* Pb2BaLiF11 (I4/m, No. 87): ML-DFT-r2SCAN vibrational Helmholtz free energy at 100 K 42.3 meV atom⁻¹